Estimates, from a fitted model

Columns: ML-estimated formation enthalpy per atom [eV/atom]; ML-estimated polycrystalline bulk modulus [gigapascals]; ML-estimated volume per atom [Å³]; ML-estimated characteristic Debye temperature [K]
TbOF: -4.2 140 13.5 405
Fd-3m Zn2CdAgF7: -2.3 84 13.1 299
MoMn: -0.03 183 13.8 400
Cs2NaPrF6: -3.6 35.9 19.3 246
Fm-3m Fe0.893Co0.047N: -0.21 193 9.6 509
Cd4MnGeC2: 0.27 79 16.9 246
CdY2O4: -3.2 138 14.9 399
Ga3O4: -2.2 176 10.7 540
EuAu: -0.8 47.6 27 149
CuLa2: -0.12 34.2 29 163
Co5As2: -0.16 155 12.2 346
Sn3Ni3Cu6Na4S14: -0.62 53 20 266
HfH (hafnium monohydride): -0.45 125 12.2 316
CdCs4Cl6: -2.1 14.5 36 138
NbGd6O12: -3.7 145 14.1 407
K12As4S13: -1.1 17.7 29 209
Pr0.9CoBi0.1O2.985: -2.5 166 11.1 446
Cd2Nd: -0.41 55 25 204
SrZnZr2O6: -3.3 154 12.6 491
LaKCs2Cl6: -2.5 16.5 37 160
GeRh12: -0.07 260 13.8 413
P4_2/mnm CdC2: 0.64 75 14.9 301
AgCO: -0.33 47.1 13.6 232
Pd0.1Ru0.9S2: -0.65 181 15.0 507